crystal, symmetry, method, bulk modulus [GPa]
hexagonal NaMo₃In₃, "P6₃/m, hexagonal", ML-r2SCAN+rVV10, 72